ML-r2SCAN gives a neutral O vacancy in NiGeAsO6 [P-31c] (O-rich) a formation enthalpy of 1.30 eV.

ML-r2SCAN+rVV10 gives the AgCSO₃F₃ bilayer (remark: this method failed a lab check) an interfacial work of separation of 0.147 J/m2.

ML-r2SCAN, quasi-harmonic to first order predicts that TaScC2 [R-3m] has an α_V/3 at 300 K (r2SCAN) of 6.1 ×10⁻⁶ K⁻¹.

ML-HSE06 + SOC gives In0.5625Ga0.4375As0.125P0.875/Al0.9375Ga0.0625P on GaP(001) (remark: this method failed a lab check) a valence-band offset (first layer minus the second layer) of 0.88 eV.

ML-r2SCAN+rVV10 gives Eu3GeBr4Cl6 [P21] a hole effective mass m_p* of 48 mₑ.

ML-r2SCAN+U gives F₆NiZr [#148] an average linear thermal expansion coefficient at 300 K of 23.9 ×10⁻⁶ K⁻¹.

ML-HSE06 gives CaMgO₂ [#129] a predicted band gap of 5.35 eV.

ML-r2SCAN predicts that AsCu₆La₂P [#166] has a ΔE_f of -0.56 eV per atom.

ML-r2SCAN+rVV10 gives Cs3Mg3RhAu2O6 [Fmm2] an average electron effective mass of 1.75 mₑ.

ML-r2SCAN gives the (011) surface of CaOsSi2 [P21/m] a surface energy σ of 1.31 J/m2.

ML-r2SCAN+rVV10 predicts that MgO₂Zn(101) surface [#122] (from the bulk band edges) has an IP of 6.05 eV.

ML-r2SCAN gives Hf₃Ge₂ on an AlGaN₂ (0001) substrate an interface energy E_int of 0.41 J/m2.

ML-r2SCAN predicts that F₁₂Fr₂I₃Li [#5] has a hole effective mass m_p* of 18.3 mₑ.

ML-r2SCAN+rVV10 gives Cu₅La₆Te [#12] an unscreened plasma frequency of 2.49 eV.

ML-r2SCAN+rVV10 predicts that Si₀.₅₂Ti₀.₃₄Al₀.₁₄O₁.₉₃ glass (remark: a learned potential made the glass) has an E_form of -3.08 eV per atom.

ML-r2SCAN+rVV10 with HSE06 band edges predicts that the interface between Pt₃Sn (111) and spinel-type ZnAl₂O₄ (001) has an n-SBH of 3.04 eV.

ML-r2SCAN predicts that Ga and Mg on each other's sites in CaMgGa [P-62m] (charge: 0) has an energy cost of swapping two nearby atoms of 0.80 eV.

ML-r2SCAN+rVV10 with HSE06 band edges gives hexagonal CuScO₂ (10-10) covered by orthorhombic TlF (100) a valence-band offset (film minus the substrate) of -0.73 eV.

ML-r2SCAN+rVV10 with HSE06 band edges predicts that 1L-WS₂ supported on Cu (100) (remark: this method failed a lab check) has an n-SBH of 0.64 eV.

ML-r2SCANh predicts that LaO₂Rb [#194] has an ε_s of 17.6.

ML-r2SCAN predicts that CrMoTe4 [Cm] has a K_0 of 27.7 GPa.

ML-r2SCAN gives Ac14TiS8O19 [P3] a shear modulus μ of 35.7 GPa.

ML-r2SCAN+rVV10 with HSE06 band edges gives Sb-site C (C_Sb) in AsCa₆PSb₂ [#14] (remark: further charges may be stable) a charge-state transition level (+1/0) referenced to the VBM of 0.35 eV.

ML-r2SCAN predicts that Ge₃IrO₆Sc₄(113) surface [#123] has a work function φ of 3.80 eV.